Values estimated by a neural network for known or invented materials

ML-DFT (r2SCAN) gives amorphous Al23.9Si14O58.3N3.7 (remark: a learned potential made the glass) a formation energy of -2.90 eV/atom.
ML-DFT (r2SCAN) gives amorphous La36Si35Sc29 oxynitride with 30% N (remark: a learned potential made the glass) a formation energy of -2.82 eV/atom.
ML-r2SCAN+D3 predicts that amorphous germanium-arsenic-tellurium (47 at.% Ge, 21 at.% As and 32 at.% Te) (remark: a learned potential made the glass) has a formation energy of 0.08 eV/atom.
ML-DFT (r2SCAN) gives amorphous Ti22.5Si9.3La3.9O54N10.3 (remark: a learned potential made the glass) a formation energy of -2.71 eV/atom.
ML-DFT (r2SCAN) gives amorphous Si51Mg34Sr15 oxide (remark: a learned potential made the glass) a formation energy of -3.01 eV/atom.
ML-DFT (r2SCAN) gives amorphous Si-Ta-Mg-O (cation ratio Si:Ta:Mg = 55:25:20) (remark: a learned potential made the glass) a formation energy of -2.92 eV/atom.
ML-DFT (r2SCAN) gives amorphous Si20.3Y8.7Ta7.3O47.1N16.6 (remark: a learned potential made the glass) a formation energy of -2.58 eV/atom.
ML-DFT (r2SCAN) predicts that amorphous Ta52Si45Y3 oxynitride with 20% N (remark: a learned potential made the glass) has a formation energy of -2.51 eV/atom.